Output of a DFT surrogate:

ML-DFT-HSE06 run on Ag1 Au1 Cl4 (C2/c) finished: estimated energy gap = 2.02 eV
ML-GW (G₀W₀@r2SCAN) run on Ba2Ca4S3O3 (P2) finished: estimated energy gap = 4.32 eV
ML-DFT-HSE06 run on C14H20BeCl2O14 (P-1) finished: estimated energy gap = 4.02 eV
ML-DFT-HSE06 run on Mg3 O12 Si4 Sr1 (P2/c) finished: estimated energy gap = 6.78 eV
ML-DFT-HSE06 run on Cd1 Ga2 Ge7 O18 (P-1) finished: estimated energy gap = 3.76 eV
ML-DFT-HSE06 run on Bi1 Mn1 Se5 Zn2 (R-3m) finished: estimated energy gap = 0.00 eV
ML-DFT-HSE06 run on Co1 Gd2 O5 Sr1 (Immm) finished: estimated energy gap = 3.10 eV
ML-DFT-HSE06 run on Bi4 Co2 O12 Sn1 Ti1 (P3) finished: estimated energy gap = 3.11 eV
ML-DFT-HSE06 run on Ca2NiO4 (I4/mmm) finished: estimated energy gap = 0.00 eV
ML-DFT-HSE06 run on Br1 Cl2 Cu1 Rb1 (C2/m) finished: estimated energy gap = 2.19 eV
ML-DFT-HSE06 run on Nb1 O3 Ti1 (R-3) finished: estimated energy gap = 0.84 eV
ML-DFT-HSE06 run on Na5 O2 S6 Sb1 W1 (P2) finished: estimated energy gap = 2.95 eV
ML-DFT-HSE06 run on Ac8 Al3 Be6 Bi6 Lu3 O36 (P21/c) finished: estimated energy gap = 3.57 eV
ML-DFT-HSE06 run on MgBe6C2As2 (R3m) finished: estimated energy gap = 1.17 eV
ML-DFT-HSE06 run on Ba4 O13 Sc6 (Iba2) finished: estimated energy gap = 4.03 eV
ML-DFT-HSE06 run on Ca4 Hf3 O10 (I4/mmm) finished: estimated energy gap = 5.15 eV
ML-DFT-HSE06 run on F8 Ga2 Mg1 (C2/c) finished: estimated energy gap = 7.73 eV
ML-DFT-HSE06 run on Mn1 O5 Rb3 (P3121) finished: estimated energy gap = 1.81 eV
ML-DFT-HSE06 run on Cl12 Cs1 Ge2 In2 Rb1 (F-43m) finished: estimated energy gap = 2.98 eV
ML-DFT-HSE06 run on Cr3 Ge6 Zn1 (P1) finished: estimated energy gap = 0.00 eV
ML-DFT-HSE06 run on Ga1 Sb1 Sn1 Sr2 (P21/m) finished: estimated energy gap = 0.03 eV
ML-DFT-HSE06 run on Ir2 Si2 Zr1 (P4/nmm) finished: estimated energy gap = 0.00 eV
ML-DFT-HSE06 run on H8 K21 Rb3 S16 (Cm) finished: estimated energy gap = 3.45 eV
ML-DFT-HSE06 run on Al1 Ir1 O6 Ti1 (P-31c) finished: estimated energy gap = 0.75 eV
ML-DFT-HSE06 run on PbPa3(PO4)6 (P1) finished: estimated energy gap = 1.57 eV
ML-DFT-HSE06 run on Ni1 Rb5 S8 (P-1) finished: estimated energy gap = 1.68 eV
ML-DD-r2SCANH with spin-orbit coupling run on Ca2 Ge1 Na4 Se2 (P-3m1) finished: estimated energy gap = 1.07 eV
ML-DFT-HSE06 run on Rb2 S7 Se2 (Imma) finished: estimated energy gap = 2.12 eV
ML-DFT-HSE06 run on Br7 K1 Ti2 (P21/m) finished: estimated energy gap = 2.56 eV
ML-DD-r2SCANH with spin-orbit coupling run on B11 Ba4 F1 O20 (Cmc21) finished: estimated energy gap = 9.07 eV
ML-DFT-HSE06 run on As2 Hf1 Sc1 (P4/mmm) finished: estimated energy gap = 0.00 eV
ML-DFT-HSE06 run on In1 Na2 Np3 Se6 (C2/m) finished: estimated energy gap = 0.70 eV